Estimated by a model fitted to DFT

tetragonal CoPt(001)/antiperovskite Na<sub>3</sub>OCl(110) was studied in surrogate r2SCAN+rVV10 (remark: this method failed a lab check: work of separation), where its work of separation (WoS) equals 0.67 J/m2. Within surrogate r2SCAN+rVV10, Cmc21 Cs2S3(110) on C2/m As2Te3(100) is found to have a work of separation (WoS) of 0.2 J/m2. Within surrogate r2SCAN+rVV10, orthorhombic LaRh(111)/bcc Nb(100) is found to have a work of separation (WoS) of 3.12 J/m2. orthorhombic As<sub>2</sub>O<sub>5</sub>(100)/rhombohedral CuGaO<sub>2</sub>(01-12) was studied in surrogate r2SCAN+rVV10, where its work of separation (WoS) equals 1.44 J/m2. Within surrogate r2SCAN+rVV10, monoclinic ZrTe<sub>3</sub>(10-1)/orthorhombic BaSiN<sub>2</sub>(010) (remark: this method failed a lab check: work of separation) is found to have a work of separation (WoS) of 0.61 J/m2. Within surrogate r2SCAN+rVV10, α-Ta(100)/monoclinic ZrO<sub>2</sub>(110) (remark: this method failed a lab check: work of separation) is found to have a work of separation (WoS) of 2.2 J/m2. Within surrogate r2SCAN+rVV10, cubic Fe<sub>4</sub>N(100)/rhombohedral KHoS<sub>2</sub>(10-11) (remark: this method failed a lab check: work of separation) is found to have a work of separation (WoS) of 1.38 J/m2. Within surrogate r2SCAN+rVV10, TiAl(101) on GeO2(0001) (quartz structure) (remark: this method failed a lab check: a work of adhesion's change between two substrates) is found to have an interfacial cleavage energy of 1.34 J/m2. Im-3m Ta(110) on P63/mmc Nb2AlC(0001) was studied in surrogate r2SCAN+rVV10, where its work of separation (WoS) equals 5.48 J/m2. Within surrogate r2SCAN+rVV10, tetragonal Bi<sub>2</sub>OS<sub>2</sub>(001)/orthorhombic RbO(013) is found to have a work of separation (WoS) of 0.22 J/m2. Within surrogate r2SCAN+rVV10, monoclinic SrGa<sub>4</sub>O<sub>7</sub>(100)/hexagonal MoS<sub>2</sub>(0001) is found to have a work of separation (WoS) of 0.34 J/m2. CsCl-type TmTl(111)/rhombohedral InSe(0001) was studied in surrogate r2SCAN+rVV10 (remark: this method failed a lab check: work of separation), where its work of separation (WoS) equals 1.43 J/m2. α-Al(111)/spinel MgIn<sub>2</sub>S<sub>4</sub>(100) was studied in surrogate r2SCAN+rVV10 (remark: this method failed a lab check: work of separation), where its work of separation (WoS) equals 1.03 J/m2. Within surrogate r2SCAN+rVV10, cubic ScAl<sub>3</sub>(110)/hexagonal Re(10-10) is found to have a work of separation (WoS) of 3.54 J/m2. Within surrogate r2SCAN+rVV10, cubic AcH<sub>2</sub>(110)/bcc Cr(110) is found to have a work of separation (WoS) of 1.77 J/m2. Within surrogate r2SCAN+rVV10, Mg(0001) on TiN(110) (rock salt structure) (remark: this method has passed no lab check, and failed one on pairs that react) is found to have an interfacial cleavage energy of 2.15 J/m2. Within surrogate r2SCAN+rVV10, orthorhombic SrCaSn(100)/rhombohedral CaCN<sub>2</sub>(01-12) is found to have a work of separation (WoS) of 0.7 J/m2. Within surrogate r2SCAN+rVV10, cubic TiN(100)/tetragonal SrHCl(001) (remark: this method failed a lab check: work of separation) is found to have a work of separation (WoS) of 0.45 J/m2. Within surrogate r2SCAN+rVV10, fcc Pd(100)/B2 ErMg(100) is found to have a work of separation (WoS) of 4.56 J/m2. Within surrogate r2SCAN+rVV10, P42/mnm IrO2(110) on Fm-3m LaMg3(110) is found to have a work of separation (WoS) of 4.58 J/m2. Within surrogate r2SCAN+rVV10, trigonal BaMg<sub>2</sub>Sb<sub>2</sub>(10-11)/orthorhombic Si<sub>2</sub>N<sub>2</sub>O(010) is found to have a work of separation (WoS) of 1.75 J/m2. Cmcm FeAl6(100) on Fm-3m SrS(100) was studied in surrogate r2SCAN+rVV10 (remark: this method failed a lab check: work of separation), where its work of separation (WoS) equals 0.63 J/m2. P4/mmm TiAlN2(110) [rock salt (100)] on Pnma LaAsTe(100) was studied in surrogate r2SCAN+rVV10 (remark: this method failed a lab check: work of separation), where its work of separation (WoS) equals 0.63 J/m2. tetragonal V<sub>8</sub>N(110)/L12 CuAu<sub>3</sub>(110) was studied in surrogate r2SCAN+rVV10, where its work of separation (WoS) equals 4.43 J/m2.